Estimated by a model fitted to DFT

formula, space group, case, functional, remark, result
α-tin monoxide, -, Na_i–Si_O complex, estimated HSE06, -, "Eb (EF = Ev + Eg/2, energy released on pairing) 0.33 eV"
zincblende Si0.5Ge0.5, -, "Ge_i–Lu_Si complex, an ordered alloy", estimated HSE06, shallow levels aren't counted, (+1/-1) defect level above the top of the valence band 0.82 eV
beta-Ga2O3, C2/m, interstitial Cu next to interstitial H, ML-predicted HSE06, -, "Eb (EF = Ev + Eg/2, energy released on pairing) -0.15 eV"
h-BN, P63/mmc, Sr on B's site next to interstitial Be, ML-predicted HSE06, -, "Eb (Sr_B (q = -1) + Be_i (q = 0) → (Sr_B–Be_i) (q = -1), energy released on pairing) 2.28 eV"
monoclinic ZrO2, P21/c, Mn on Zr's site next to W on Zr's site, estimated HSE06, shallow levels aren't counted, (0/-1) defect level above the top of the valence band 3.43 eV
zinc-blende ZnS, F-43m, Hf on Zn's site next to interstitial Li, ML-predicted HSE06, -, "Eb (p-type limit, EF = Ev, energy released on pairing) -0.76 eV"
2H-molybdenum disulfide, "P63/mmc, no. 194", Cu_i–Si_S complex, ML-predicted HSE06, -, "Eb (neutral pair from neutral constituents, energy released on pairing) 1.44 eV"
zinc-blende CdTe, F-43m, Be on Cd's site next to Si on Te's site, ML-HSE06, -, "Eb (neutral pair from neutral constituents, energy released on pairing) 0.14 eV"
B4 zinc oxide, -, F_i–S_O complex, ML-HSE06, -, "Eb (S_O (q = 0) + F_i (q = -1) → (S_O–F_i) (q = -1), energy released on pairing) 0.15 eV"
rocksalt titanium nitride, "Fm-3m, no. 225", diffusion of the Ba_N-Va_N complex, estimated r2SCAN, -, migration barrier 3.65 eV
orthorhombic yttrium fluoride, "Pnma, no. 62", "Sc hopping between interstitial positions, charge state +3", surrogate HSE06, -, migration barrier 1.97 eV
ordered Hf0.5Zr0.5O2, "Pc, no. 7", "W_Hf–P_Zr complex, an ordered alloy", ML-estimated HSE06, -, "Eb (neutral pair from neutral constituents, energy released on pairing) 0.5 eV"
wurtzite GaN, P63mc, Sn on Ga's site next to interstitial Be, ML-predicted HSE06, -, "Eb (neutral pair from neutral constituents, energy released on pairing) 0.06 eV"
diamond-cubic Ge, Fd-3m, Se on Ge's site next to interstitial N, surrogate HSE06, -, "Eb (Se_Ge (q = +2) + N_i (q = -1) → (Se_Ge–N_i) (q = +1), energy released on pairing) 1.26 eV"
zincblende zinc selenide, "F-43m, no. 216", Si_Zn–F_Se complex, ML-estimated HSE06, -, "Eb (p-type limit, EF = Ev, energy released on pairing) -0.47 eV"
IGZO, "P2/m, no. 10", "Mg_Zn–B_Ga complex, an ordered alloy", ML-HSE06, -, "Eb (neutral pair from neutral constituents, energy released on pairing) 0.09 eV"
3C-silicon carbide, -, Mg_C–Al_Si complex, ML-estimated HSE06, -, "Eb (Al_Si (q = -1) + Mg_C (q = 0) → (Al_Si–Mg_C) (q = -1), energy released on pairing) 0.6 eV"
zincblende indium phosphide, -, Be_i–P_In complex, surrogate HSE06, shallow levels aren't counted, (+2/0) defect level below the bottom of the conduction band 0.18 eV
rhombohedral lithium tantalate, "R3c, no. 161", "Sb hopping between interstitial positions, charge state +3", ML-predicted r2SCAN, -, migration barrier 2.01 eV
diamond (carbon), -, O_i–Cu_i complex, ML-HSE06, shallow levels aren't counted, (+1/-1) defect level above the top of the valence band 2.83 eV
theta-alumina, -, Zr_Al–Mo_Al complex, estimated HSE06, -, "Eb (neutral pair from neutral constituents, energy released on pairing) 0.87 eV"
monoclinic hafnium oxide, "P21/c, no. 14", "diffusion of the Be_Hf-Va_Hf complex, charge state -6", ML-predicted r2SCAN, -, migration barrier 1.88 eV
wurtzite aluminum nitride, "P63mc, no. 186", Zr_Al–Sc_Al complex, ML-predicted HSE06, -, "Eb (Sc_Al (q = 0) + Zr_Al (q = +1) → (Sc_Al–Zr_Al) (q = +1), energy released on pairing) 0.01 eV"
anatase titanium dioxide, "I41/amd, no. 141", "diffusion of the Cu_Ti-Va_Ti complex, charge state -6", ML-r2SCAN, -, migration barrier 2.02 eV